Surrogate-model predictions

I41/amd WB (001) on Pm-3m ErMg (110) / surrogate r²SCAN+rVV10 / interfacial work of separation 3.43 J/m^2